Values estimated by a neural network (not simulated directly):

ML-DFT-r2SCAN predicts that melt-quenched amorphous 33.6Al2O3-19.1Ta2O5-36.6SiO2-10.7TiO2 (mol%) (remark: a learned potential made the glass) has an E_form of -3.0 eV atom⁻¹.
ML-DFT-r2SCAN predicts that amorphous Sb72La28 oxide (remark: a learned potential made the glass) has an E_form of -2.2 eV atom⁻¹.
ML-r2SCAN+D3 predicts that melt-quenched amorphous As26Te4Se70 (remark: a learned potential made the glass) has an E_form of 0.0 eV atom⁻¹.
ML-DFT-r2SCAN predicts that amorphous Sb67Y25Sc8 oxynitride with 21% N (remark: a learned potential made the glass) has an E_form of -1.9 eV atom⁻¹.
ML-DFT-r2SCAN gives melt-quenched amorphous 46.5Al2O3-45SiO2-8.5Ta2O5 (mol%) (remark: a learned potential made the glass) an E_form of -3.0 eV atom⁻¹.
ML-r2SCAN+D3 gives melt-quenched amorphous Ga5Si13As42Se40 (remark: a learned potential made the glass) an E_form of -0.1 eV atom⁻¹.
ML-DFT-r2SCAN gives melt-quenched amorphous 71SiO2-21.9Y2O3-7.1Al2O3 (mol%) (remark: a learned potential made the glass) an E_form of -3.2 eV atom⁻¹.
ML-DFT-r2SCAN gives melt-quenched amorphous 49.2La2O3-17.5Al2O3-33.3SiO2 (mol%) (remark: a learned potential made the glass) an E_form of -3.5 eV atom⁻¹.
ML-DFT-r2SCAN gives melt-quenched amorphous 98.5SiO2·1.5Al2O3 (remark: a learned potential made the glass) an E_form of -2.9 eV atom⁻¹.
ML-DFT-r2SCAN gives melt-quenched amorphous Si0.8Ta0.1Sc0.1O1.581N0.279 (remark: a learned potential made the glass) an E_form of -2.6 eV atom⁻¹.
ML-DFT-r2SCAN predicts that amorphous As77Y23 oxide (remark: a learned potential made the glass) has an E_form of -2.2 eV atom⁻¹.
ML-r2SCAN+D3 predicts that melt-quenched amorphous Ge37Si7Se56 (remark: a learned potential made the glass) has an E_form of -0.2 eV atom⁻¹.